Task: estimate the ML-r²SCAN result for AgCa2 (space group #62).
Answer: phonon-limited resistivity at 300 K 20.9 μΩ cm

Q: What does ML-PBEsol give for Cr5Ge (space group #71)?
A: The phonon-limited resistivity at 300 K is 58 μΩ cm.

Q: What does ML-r²SCAN give for Hf2Ta4Sn2AsC3 (space group P63/mmc)?
A: The phonon-limited resistivity at 300 K is 27.8 μΩ cm.

Q: What does ML-r²SCAN give for SnVY (space group #129)?
A: The phonon-limited resistivity at 300 K is 64 μΩ cm.

Task: estimate the ML-PBEsol result for Ni2Al2Sc4Zr (space group #180).
Answer: phonon-limited resistivity at 300 K 144 μΩ cm

Task: estimate the ML-r²SCAN result for AlErLaGe4 (space group #105).
Answer: phonon-limited resistivity at 300 K 33.8 μΩ cm

Q: What does ML-PBEsol give for SnY5Se5 (space group #149)?
A: The phonon-limited resistivity at 300 K is 34.3 μΩ cm.

Task: estimate the ML-r²SCAN result for ScN2 (space group Immm).
Answer: phonon-limited resistivity at 300 K 30.3 μΩ cm

Task: estimate the ML-PBEsol result for Mn4TcPd5 (space group Pm).
Answer: phonon-limited resistivity at 300 K 39.1 μΩ cm

Q: What does ML-PBEsol+SOC give for Ti5Cd2Si5Sn3 (space group R-3m)?
A: The phonon-limited resistivity at 300 K is 33.2 μΩ cm.

Task: estimate the ML-r²SCAN result for Pt9Ag6MgTb2 (space group #191).
Answer: phonon-limited resistivity at 300 K 17.3 μΩ cm

Task: estimate the ML-r²SCAN result for Nd2Sc7Ni2Mo3 (space group P4/mbm).
Answer: phonon-limited resistivity at 300 K 144 μΩ cm

Task: estimate the ML-r²SCAN result for PtRh5Sc6 (space group #65).
Answer: phonon-limited resistivity at 300 K 8.4 μΩ cm

Task: estimate the ML-PBEsol result for Nb3ZrC4 (space group #12).
Answer: phonon-limited resistivity at 300 K 22.5 μΩ cm

Task: estimate the ML-PBEsol+SOC result for YLa2Ge3 (space group #193).
Answer: phonon-limited resistivity at 300 K 104 μΩ cm

Q: What does ML-r²SCAN give for Pt8ZnScHf (space group #164)?
A: The phonon-limited resistivity at 300 K is 20.5 μΩ cm.